Estimates, from a fitted model

Columns: ML-estimated linear thermal expansion coefficient [10⁻⁶/K]; ML-estimated formation enthalpy [eV/atom]; ML-estimated elastic modulus [GPa]
ErZnSi (P6/mmm): 12.3 -0.67 148
Hf2GeSe: 9.4 -1.1 167
La4Sr0.15Ba2.85S9.78: 12.9 -2.4 72
Y-La compound Y0.29La0.71 (P6_3/mmc): 8.2 -0.05 39.9
BaAl4Se6.97Te0.03: 10.9 -1.3 49.6
Zn2SiF8 (C2/m): 13.0 -3.0 79
In4Nd3Sr6P3O24: 9.3 -3.0 138
Pt-Ir compound Pt0.1Ir0.9: 6.7 0.03 438
SrIn4Se7 (strontium indium selenide): 11.8 -0.9 42.4
MgWS4 (magnesium tungsten sulfide): 13.5 -0.9 49.1
Mn-Ti compound Mn0.95Ti0.05: 18.4 -0.08 199
VMg2O5H: 9.8 -2.5 129
barium nickel pyrophosphate: 12.7 -2.6 94
Sr3Sb4RuO11: 11.6 -2.1 70
NdPt2O4 (neodymium platinum oxide): 8.9 -1.8 165
Lu0.6Tm0.4NbO4 (lutetium thulium niobium oxide): 8.4 -3.4 167
sodium digermanate: 12.0 -2.0 77
strontium lutetium oxide: 10.8 -3.7 177
Li3CuO3 (lithium copper oxide): 18.9 -1.7 97
TcO3: 4.6 -1.4 206
SrNdCuO4: 12.0 -2.6 169
Ga1.1Fe0.9O3 (gallium iron oxide): 8.9 -2.0 234
La3Y5O12 (lanthanum yttrium oxide): 9.7 -3.9 161
YGaGe: 14.6 -0.71 115